Approximate values: calculated results with some random noise added.

Checked the approximate HSE06 energy relative to the main interface site (in place of Si, in the interior of Si0.75Ge0.25) for B_Ge or B_Si at the interface between Si and the Si0.75Ge0.25(001) substrate (1.66×10¹⁴ atoms/cm²) (remark: the alloy is an ordered stand-in) and got 0.03 eV.
The approximate HSE06 result for the binding energy (positive if they attract) (between neutral defects) of Si on N's site next to a vacancy of N in beta-Si3N4 (P63/m) is about 2.78 eV.
In this work, the electron barrier for the interface between Ir (111) and AlN (11−20) at the approximate r²SCAN+rVV10 with HSE06 band edges level is about 3.71 eV.
We consider cubic La2Hf2O7 (110) on a rhombohedral BiAlO3 (11-20) substrate, for which the approximate r²SCAN+rVV10 with HSE06 band edges valence offset (film less substrate) is about -0.38 eV.
The approximate dielectric-dependent hybrid+SOC number for the hole barrier from the first layer into the second of the interface of β-In0.25Ga1.75O3 with β-Al0.5In0.25Ga1.25O3, (010) orientation, at the in-plane lattice constant of β-Al0.5In0.25Ga1.25O3 (remark: this method failed a lab check: barrier for holes) is about -0.18 eV.
The table lists the approximate HSE06 segregation energy (from the interior of In0.5Al0.5As) for As- or P-site S at the In0.5Al0.5As-on-InP(001) interface (1.43×10¹⁴ atoms/cm²) as about -0.04 eV.
[approximate HSE06] The migration barrier (along [0 1 0]) for diffusion of interstitial Cl in β-gallia (No. 12, singly positive) is about 0.22 eV.
